Machine-learning estimates, not calculations

Compound  Theory  Remark  Result
film of cubic Ti2C (110) on tetragonal Ba2SnO4 (001)  ML-r2SCAN+rVV10  this method failed a lab check: work of separation  interface separation energy 1.8 J/m^2
film of fcc Cu (111) on cubic HoTl (100)  ML-r2SCAN+rVV10  -  interface separation energy 2.84 J/m^2
Pm-3m FeRh(110) on Fm-3m CoSi2(111)  ML-r2SCAN+rVV10  -  interface separation energy 3.64 J/m^2
Tl (0001) in contact with Al2SiO5 (001)  ML-r2SCAN+rVV10  this method failed a lab check: a work of adhesion's change between two substrates  work of interfacial separation per unit area 0.51 J/m^2